Properties predicted by machine learning for materials that may not exist.

compound; space group; system; functional; remark; result
amorphous P57Sn32Zn11 oxide; -; -; ML-r2SCAN+rVV10; a learned potential made the glass; elastic modulus 66 GPa
ThCu4In; F-43m; -; ML-r²SCAN; -; ΔH_f -0.23 eV atom⁻¹
MgCdZn2Te4; I-42m; Li on Cd's site; ML-HSE06; further charges may be stable; acceptor ionization energy (0/-) 0.09 eV
Sc₂Ti₃Ge₄ (scandium titanium germanide); #62; (101) slab; ML-r²SCAN; -; electron work function 3.92 eV
film of NiZn on 3C-SiC(110); -; -; ML-r2SCAN with HSE06 band edges; this method failed a lab check; n-type Schottky barrier height 0.66 eV
a-Te-Sb-Se-Ge (19 at.% Sb, 19 at.% Se and 11 at.% Ge, balance Te); -; -; ML-r2SCAN+rVV10; a learned potential made the glass; ρ 5.43 g/cc
ScVO₄ (scandium vanadium oxide); #13; (010) slab, from the bulk band edges; ML-r²SCAN; -; ionization energy 7.94 eV
amorphous SiO₂/HfO₂ gate stack with 50% Mg–50% Hg oxide dipole layer; -; -; ML-r²SCAN; "a learned potential made the glass; this method failed a lab check; the HfO2 is largely crystalline"; threshold voltage shift -0.632 V
Si₄Bi₆P; #9; -; ML-HSE06; -; predicted energy band gap 0.00 eV
Cs3ZnCl5; Pnma; -; ML-HSE06; -; predicted energy band gap 6.01 eV
FeIrCa₄ intermetallic; #109; (001) slab; ML-r²SCAN; -; electron work function 2.77 eV
Nb₂ZnCu₂W₂O₁₄; #14; -; ML-r2SCAN+U; -; shear modulus 70 GPa
TbBi₂O₄Br; #123; Sn_Bi; ML-HSE06; "further charges may be stable; 4f levels left out"; acceptor ionization energy (0/-) 1.62 eV
(110)-oriented KSi₂Sb₃ surface; #36; -; ML-r2SCAN+rVV10; -; ionization energy 4.03 eV
Pm3̄m K₃OI(100) on top of P4̄m2 AlInAs₂(100) [zincblende (110)]; -; -; ML-r2SCAN+rVV10; this method failed a lab check; ideal work of separation 1.07 J m-2
B-terminated rhenium diboride-structured ReB₂(0001)/Rh(111) interface; -; -; ML-r2SCAN+rVV10; this method failed a lab check; ideal work of separation 3.91 J m-2